# Approximate values from a learned model for materials that may not exist (not first-principles results)

ML-r2SCAN run on Si0.51La0.35Al0.14O1.75 glass (remark: a learned potential made the glass) finished: estimated band gap (tail states included) = 4.5 eV
ML-r2SCAN+rVV10 with HSE06 band edges run on Fm-3m Cs2TeBr6(111) on C2/c BiO2(111) finished: valence band discontinuity ΔEv (positive if higher in Cs2TeBr6) = 1.0 eV
ML-r2SCAN run on Al13TiO7N9 (Pm, no. 6) finished: εs = 8
ML-r2SCAN+rVV10 run on ZnSb (001) [Pbca] on top of GaN (110) [F-43m] (remark: this method failed a lab check) finished: ideal work of separation (W_sep) = 1.2 J m-2
ML-r2SCAN with HSE06 band edges run on ZrCr2/GaN (000-1) Schottky contact (remark: this method failed a lab check) finished: electron barrier height = 0.8 eV
ML-r2SCAN run on silicon lanthanum oxynitride glass (La/(Si+La) = 0.21, N/(N+O) = 0.22) (remark: a learned potential made the glass) finished: formation energy = -2.6 eV/atom
ML-r2SCAN run on HfNb23C12 (P3m1, no. 156) finished: compression modulus = 235 GPa
ML-r2SCAN+rVV10 run on Zr2Ta6O19 (P6_3/mcm, no. 193), neutral vacant oxygen site, O-rich finished: ΔEf = 5.3 eV
ML-r2SCAN run on TiAl6Si2 (P-62m, no. 189) finished: compression modulus = 97 GPa
an ML model of the study of a defect (r2SCAN+rVV10, against HSE06's band edges, with one trapped carrier's self-interaction removed) run on Ag2CdSiSe3S (Cm), Y on Cd's site (remark: further charges may be stable) finished: ΔHf of the defect at EF = E_VBM + Eg/2 in its most favorable growth limit = 1.3 eV
ML-HSE06 + SOC run on MgSeTe (81.25% Te)/InAlSb (31.25% In) heterojunction on InAs(001) (remark: this method failed a lab check) finished: valence band discontinuity ΔEv (positive if higher in MgSe0.1875Te0.8125) = -1.4 eV
ML-r2SCAN run on PtBe4Al (P6_3mc, no. 186) finished: formation energy = -0.4 eV/atom